Approximate values: calculated results with some random noise added.

In this work, the energy difference ΔE for Si-site substitution in the first Si atomic layer, measured from the main interface site for the Ge/Si(110) heterostructure with an interfacial Ge or Si atom replaced by In (2D concentration of 1.59×10¹⁴ atoms per cm²) at the approximate r2SCAN meta-GGA level is 0.24 eV.
Going by approximate r2SCAN with hybrid band edges, the ΔE_c (Al0.6In0.4O1.29N0.14 relative to 4H-SiC) for 4H-SiC with an Al0.6In0.4O1.29N0.14 overlayer (remark: a learned potential made the glass; this method failed a lab check: barrier for electrons) should be -1.3 eV.
Checked the approximate r2SCAN meta-GGA energy of segregation to the interface from within InP for Fe in place of Al or In at the interface of In0.5Al0.5As on InP(001) (1.43×10¹⁴ per cm²) and got about -0.04 eV.
Property: ΔE_m for 3D migration; system: In migration by the interstitial mechanism in Si (Fd-3m, diamond-cubic, charge +1); approximate r2SCAN meta-GGA value: about 1.0 eV.
For YGa2 on 3C-SiC(110) (remark: this method failed its lab check), the electron barrier height expected from approximate r2SCAN with HSE06 band edges is 0.27 eV.
With the approximate r2SCAN meta-GGA functional, the migration barrier E_m in the [0 0 1] direction for Fe_i diffusion in Si3N4 (P63/m, β-phase, +1 charge state, unpaired electrons: 3) works out to 0.1 eV.
The approximate PBE0 data give the E(0/-) - E_VBM for a nearest-neighbor C_O–La_Hf pair in o-HfO2 (Pca21) as about 3.27 eV.
At the approximate r2SCAN meta-GGA level, the complex binding energy (isolated defects minus complex) for C_O (q = +3) + La_Hf (q = -1) ⇌ (C_O-La_Hf) (q = +2) for a nearest-neighbor C_O–La_Hf pair in monoclinic HfO2 is about 1.50 eV.
We report the approximate HSE06 hybrid DFT metastable E_CBM - E(3+/2+) for N on O's site next to a vacancy of O in hexagonal La2O3 (P-3m1) (remark: a level of N_O–v_O may be missing) as 3.6 eV.
Turning to migration of the Mg_Hf–V_Hf pair in HfO2 (P21/c, monoclinic, -6 charge state) (remark: The guest and the vacancy have formal charges of one sign, so they may repel, and be kept together only by the definition), the approximate r2SCAN meta-GGA activation barrier for migration along the (1 0 0) plane (upper bound) amounts to about 2.67 eV.
What does approximate r2SCAN meta-GGA give for the E(3+/+) - E_VBM of a nearest-neighbor B_Al–V_Al pair in AlN (remark: B_Al–v_Al(+3) can rearrange into a lower defect; the host may rearrange around B_Al–v_Al(+3); B_Al–v_Al can rearrange into a lower defect)? -0.53 eV.
For reference, the approximate r2SCAN+rVV10 with HSE06 band edges CBM of Cu2GeSe3 relative to NbRuSb for monoclinic Cu2GeSe3(010) on cubic NbRuSb(110) is about -0.5 eV.
Applied to a Ni2Ge/BeTe(110) Schottky junction (remark: this method failed a lab check: a barrier's change between two contacts on one III–V crystal; this method failed a lab check: a barrier's change between two nitrides or other such compounds on Si or Ge), approximate r2SCAN with HSE06 band edges gives the hole barrier height as about 0.46 eV.
